# Properties predicted by machine learning for real and hypothetical materials

Formula	Functional	Remark	ΔEc (La2Zr2O7 relative to Si) [eV]
amorphous La2Zr2O7 on Si	ML-r²SCAN with hybrid band edges	a learned potential made the glass; this method failed a lab check	1.68